# Neural-network predictions for real and hypothetical materials (not first-principles results)

compound & symmetry & theory & Im ε_inter at ħω = 1.25 eV \\
\hline
Ba2Y14Sc3Al8Fe32Sn21 & Pm & ML-r²SCAN & 24.6 \\
ZnCuSeS & Amm2 & ML-r2SCAN+rVV10 & 3.08 \\
La2VS & Cmcm & ML-r2SCAN+rVV10 & 24.5 \\
Cr4CoIrPt2 & Pmmn & ML-r²SCAN & 39.4 \\
V5Rh2Pt & I4/mmm & ML-r²SCAN & 51.2 \\
ThCuSb2 & P-3m1 & ML-r²SCAN & 15.9 \\
RuLa3 & P4/mmm & ML-r²SCAN & 29.8 \\
Sc2ZrFe3 & P4/mmm & ML-r²SCAN & 19.0 \\
TbSr5In6 & Cmmm & ML-r²SCAN & 19.5 \\
Rh5IrPt6 & Immm & ML-r²SCAN & 42.7 \\
Mn4Ti2GaSi & P-4m2 & ML-r²SCAN & 27.8 \\
Ni5Pd4Au & P4/mmm & ML-r²SCAN & 30.4 \\
La2YScMn12 & Amm2 & ML-r²SCAN & 30.8 \\
La5HfScPt7Rh & F-43m & ML-r²SCAN & 26.5 \\
Nb3V8Ru & R3m & ML-r²SCAN & 46.5 \\
LaCuBi2 & I4/mmm & ML-r2SCAN+rVV10 & 14.1 \\